A fitted model's guesses for materials that may not exist (not simulated directly)

crystal; space group; system; method; remark; result
InNSe; #6; point defect Va_N; ML-HSE06; further charges may be stable; transition level above valence band (+1/0) 0.45 eV
BiTeO4F; #12; -; ML-r2SCAN; -; static permittivity 16.3
PtSc42Hf6; #69; (0 1 1) surface; ML-r2SCAN; -; surface energy 1.35 J/m²
PtIrCa2Ge4; #38; -; ML-r2SCAN; -; energy of formation -0.70 eV per atom